{"compound": "largely disordered Tc3Sr deposited on a-HfO2, with 2 interfacial O atoms per nm²", "method": "ML-r2SCAN meta-GGA", "remark": "a learned potential made the glass", "W_sep (unrelaxed) [J/m²]": 3.33}
{"compound": "monoclinic CuAl(11-2)/orthorhombic MgSiN2(100) interface", "method": "ML-r2SCAN+rVV10 with HSE06 band edges", "remark": "this method failed a lab check", "ΦBn [eV]": 2.89}